Machine-learning estimates for real and hypothetical materials.

ML-HSE06 predicts that the (11-1) surface of KYO2 (C2/c) (from the bulk band edges) has a VBM depth below vacuum of 4.69 eV.